| Crystal | Space group | Method | Theoretical density [g/cm^3] |
|---|---|---|---|
| YRuO3 | Pnma | ML-HSE06 | 6.9 |
| BeMgAgBTe4 | P3m1 | ML-r2SCAN+rVV10 | 5.4 |
| Cs3BrF2 | P-3m1 | ML-r2SCAN+rVV10 | 4.4 |
| Al3ZnP3Te | Pmn2_1 | ML-HSEsol | 3.5 |
| RuUSi | Pnma | ML-r²SCAN | 12 |
| Ga3In4F13 | C2/c | ML-r2SCAN+rVV10 | 4.9 |
| Pt4Pd3Al3Pa2 | P2_1/c | ML-r²SCAN | 13 |
| RhFe3Pa2 | P6_3/mmc | ML-r²SCAN | 12 |
| Zr4SnCo2In | P-6m2 | ML-r²SCAN | 7.7 |
| Al17Mn4Ba3 | Cmmm | ML-r²SCAN | 3.8 |
| Fe16La3CaSi3Ge | Cmmm | ML-r²SCAN | 6.6 |
| AuRhV | P4/nmm | ML-r²SCAN | 13 |
| Ca2RhIr3Ga4 | P-4m2 | ML-r²SCAN | 10 |
| PInTe2 | Fd-3m | ML-r2SCAN+rVV10 | 6.0 |
| ZrP3O6 | R-3 | ML-r2SCAN+rVV10 | 2.9 |
| Al7AsN6 | R3 | ML-r²SCAN | 3.5 |